ML estimates (not first-principles results):

With ML-hybrid DFT (HSE06), we obtain for BaO₈Zn₇ [P3m1] an estimated band-gap energy of 2.56 eV. With ML-hybrid DFT (HSE06), we obtain for Ba₂F₂O₂ [P2₁/c] an estimated band-gap energy of 5.12 eV. Calculations on CoF₆Hf [R-3m] with ML-hybrid DFT (HSE06) yield an estimated band-gap energy of 5.18 eV. Calculations on CuGeAsTe [Pca21] with ML-QSGW yield an estimated band-gap energy of 0.65 eV. Calculations on CaHfAs2 [P63/mmc] with ML-hybrid DFT (HSE06) yield an estimated band-gap energy of 0.00 eV. Calculations on Br₁₇Nb₆Rb₃S [C2/c] with ML-hybrid DFT (HSE06) yield an estimated band-gap energy of 1.27 eV. Calculations on ClHf₂Ta [R-3m] with ML-hybrid DFT (HSE06) yield an estimated band-gap energy of 0.00 eV. With ML-hybrid DFT (HSE06), we obtain for BGaGeP₄Zn [I-4] an estimated band-gap energy of 1.66 eV. Calculations on Ba₃BiCa₃Se₂Te₆ [R-3m] with ML-hybrid DFT (HSE06) yield an estimated band-gap energy of 0.00 eV. With ML-hybrid DFT (HSE06), we obtain for Si29Te [I-4] an estimated band-gap energy of 0.82 eV. Calculations on F₁₅Fe₂MgRb₃ [Pmc2₁] with ML-hybrid DFT (HSE06) yield an estimated band-gap energy of 3.05 eV. With ML-hybrid DFT (HSE06), we obtain for Li₉PS₃ [Pm-3m] an estimated band-gap energy of 2.71 eV.